crystal & symmetry & case & functional & remark & result \\
\hline
ThZr18Al7Au3 & P-62m & - & ML-DFT (r2SCAN) & - & Drude plasma frequency 2.31 eV \\
Au on SiGe(110) & - & - & ML-r²SCAN with HSE06 band edges & this method failed a lab check & n-type barrier height 0.82 eV \\
Cd₃O₉PaZr₂ & P-3m1 & - & ML-DFT (r2SCAN) & - & predicted E_g 0.00 eV \\
I41/amd Mo2N(001) on Cmc21 MoP2(021) & - & - & ML-r²SCAN+rVV10 & this method failed a lab check & separation work 2.89 J/m2 \\
amorphous Ta52As48 oxynitride with 12% N & - & - & ML-DFT (r2SCAN) & a learned potential made the glass & ΔE_f -2.27 eV/atom \\
glassy Ga₀.₁Sb₀.₂₃Se₀.₆₇ & - & - & ML-hybrid DFT (HSE06) & a learned potential made the glass & predicted bandgap energy with band tails omitted 1.59 eV \\
junction between SrHfO₃ and KNbO₃, pseudomorphic on LaGaO₃(001) & - & - & an ML model of a dielectric-dependent hybrid + SOC & this method failed a lab check & valence band step from KNbO₃ to SrHfO₃ -0.23 eV \\
KS₄SrTa & P2₁/m & - & ML-r²SCAN+rVV10 & without LO-TO splitting & top zone-centre optical mode 451 cm^-1 \\
C9H7BrCuN3O2 & P-1 & (111) surface, from the bulk band edges & ML-hybrid DFT (HSE06) & - & ionisation energy 5.31 eV \\
Fe₃GeLu₂ & R-3m & - & ML-r²SCAN, quasi-harmonic to first order & - & α_V/3 at 300 K (r2SCAN) 11.7 ppm/K \\
non-crystalline Co₀.₆₄Zr₀.₁₉B₀.₁₇ & - & - & ML-DFT (r2SCAN) & a learned potential made the glass; the modulus is about 15% above a fully relaxed glass's & Young's modulus 152 GPa \\
junction between LaScO₃ and KTaO₃, pseudomorphic on BiScO₃(001) & - & - & an ML model of a dielectric-dependent hybrid + SOC & this method failed a lab check & conduction band step from LaScO₃ to KTaO₃ -2.50 eV \\
glassy Zr₀.₃₇Hf₀.₂₂Te₀.₂₂Y₀.₁₉O₁.₉₀₅ & - & - & ML-r²SCAN+rVV10 & a learned potential made the glass & mass density 6.23 g/cc \\
Ba₂Mg₆Sc₃Y & C2/m & - & ML-DFT (r2SCAN) & - & heat of formation 0.03 eV/atom \\
Br₇IrPt & R-3 & - & ML-hybrid DFT (HSE06) & - & predicted E_g 1.93 eV \\
LaAlO₃(10-14) (R-3c) grown on Si₃N₄(10-10) (P6₃/m) & - & - & ML-r²SCAN+rVV10 with HSE06 band edges & - & valence band step from Si₃N₄ to LaAlO₃ -2.03 eV \\
Hg₈MgO₂₃Ti₇ & P-1 & at T = 300 K & ML-r²SCAN+rVV10 & - & k_L (no isotope scattering) 1.93 W/(m·K) \\
ErMg(110) (Pm-3m) deposited on LaSb₅O₁₂(10-14) (R-3m) & - & - & ML-r²SCAN+rVV10 with HSE06 band edges & this method failed a lab check; 4f levels left out & n-type barrier height 0.71 eV \\
amorphous Al78La19Si3 oxide & - & - & ML-r²SCAN+rVV10 & a learned potential made the glass & energy of formation -3.34 eV/atom \\
6H-SiC(0001)–ScIr interface & - & - & ML-DFT (r2SCAN) & - & interfacial energy 1.69 J/m2 \\
Cl₆K₃Rh & C2/m & - & ML-r²SCAN+rVV10 & - & electron effective mass m* 2.03 mₑ \\
Nb₃TeCl₇ bilayer & - & - & ML-r²SCAN+rVV10 & this method failed a lab check & interfacial work of separation 0.235 J/m2 \\
BaI₂O₆ & P2₁/c & - & ML-DFT (r2SCAN) & - & electronic part of the relative permittivity at the r²SCAN level 3.49 \\
CaIn₅Sc & P4/mmm & - & ML-DFT (r2SCAN) & - & bulk modulus K 51.4 GPa \\
Al₅CuY₃ & P-62m & - & ML-DFT (r2SCAN) & - & heat of formation -0.54 eV/atom \\
SiZr₅ & R32 & - & ML-DFT (r2SCAN) & - & heat of formation -0.28 eV/atom \\
SnAc6Ag2Se & R3m & - & ML-r²SCAN+rVV10 & - & G-modulus 16.9 GPa \\
As₅Sb₃TaTe & I4/m & - & ML-DFT (r2SCAN) & - & resistivity ρ at 300 K 54 uOhm cm \\
SrIn2Se4 & P63 & - & ML-r²SCANh & without LO-TO splitting & top zone-centre optical mode 240 cm^-1 \\
As₁₆GeIn₁₅ & I-43m & - & ML-r²SCAN+rVV10 & - & predicted E_g 0.00 eV \\
Ta & Im-3m & dilute Ga impurity & ML-DFT (r2SCAN) & - & ΔH_sol (elemental solute reference) -0.40 eV \\
scheelite-type F₄SrZn & - & sulfur on the fluorine site & ML-r²SCAN with HSE06 band edges & further charges may be stable & (-1/0) defect level above the top of the valence band 3.86 eV \\